Properties predicted by machine learning for possibly hypothetical materials (not calculations)

ML-r²SCAN+U run on triclinic CoAm2Cr2O14Te2 [P-1] finished: electron effective mass = 18.6 m₀
ML-r2SCAN run on 73.4MgO·17.1Ga2O3·9.5Al2O3 glass (remark: a learned potential made the glass) finished: ΔEf = -2.66 eV/atom
ML-r²SCAN+rVV10 with HSE06 band edges run on Hf(0001) on Y2SiO5(001) (X2 oxyorthosilicate structure) finished: electron injection barrier = 2.18 eV
ML-r2SCAN run on V in Pd at 500 K finished: free energy of solute segregation to grain boundaries = -0.10 eV
ML-r²SCAN+rVV10 run on Sr2Bi2O5 [P-3m1], (0001) surface finished: IP = 4.93 eV
ML-r2SCAN run on tetragonal Rh29MoFe3Zn6 [P4/mmm] finished: plasma frequency ωp = 3.81 eV
ML-r2SCAN run on NbCo3 [Pm-3m], Nb and Co on each other's sites, charge: 0 finished: formation energy of a pair of neighbouring anti-site defects = 2.01 eV
ML-r²SCAN+rVV10 run on Pt(100)/RbLuS2(0001) (remark: this method failed a lab check) finished: work of interfacial separation = 0.63 J/m²
ML-r²SCAN with HSE06 band edges run on tetragonal InAgS2 [I-42d], Sr replacing Ag (SrAg) (remark: further charges may be stable) finished: (+1/0) donor level above the valence band = 1.44 eV
ML-r2SCAN run on orthorhombic ZrScO2N [Pna2_1] finished: estimated VBM–CBM gap = 3.24 eV
ML-r2SCAN run on triclinic InAuHo [P-1] finished: electron-phonon resistivity at 300 K = 41.2 μΩ·cm
ML-r2SCAN run on hexagonal NbTiSi(10-10) surface [P-62m] finished: electron work function = 3.97 eV
ML-r²SCAN+rVV10 with HSE06 band edges run on Ti2CCl2–monolayer PdSe2 interface (remark: this method failed a lab check) finished: electron injection barrier = 1.02 eV
ML-r²SCAN+rVV10 run on orthorhombic HgZn2TeSe3S [Cmc2_1] (remark: without LO-TO splitting) finished: highest optical phonon frequency at Γ = 317 cm^-1
ML-r2SCAN run on Ti5Nb4C6 [C2/m] finished: modulus of rigidity = 135 GPa
ML-r²SCAN+rVV10 run on Pb17Te22Se61 glass (remark: a learned potential made the glass) finished: dens. = 5.53 g/cm3